| Compound | Symmetry | Method | Estimated energy band gap [eV] |
|---|---|---|---|
| Fe₂Co₂Pd₂GaAl | P4̄m2, #115 | ML-DFT-HSE06 | 0.00 |
| Zn₇TlGaGe₇As₁₆ | P4̄, #81 | ML-DFT-HSE06 | 0.79 |
| Lu₂Zn₂WO₇ | P1̄, #2 | ML-DFT-HSE06 | 1.55 |
| Fe₃Ni₄AgTe₁₆ | Pmmn, #59 | ML-DFT-HSE06 | 0.00 |